Machine-learning estimates for real and hypothetical materials (not simulated directly).

[ML-DFT (r2SCAN)] Rh (Fm3̄m, no. 225), Ir at infinite dilution: enthalpy of solution from the pure element = -0.02 eV